Rough figures, taken from calculations and perturbed at random

Si-I, (Sb_Si–Si_i) defect complex | approximate HSE06 (remark: Sb_Si–Si_i(+1) is lower with its parts further apart) | binding energy of the complex (Sb_Si^{+1} + Si_i^{0} → (Sb_Si–Si_i)^{+1}, positive = bound) 0.31 eV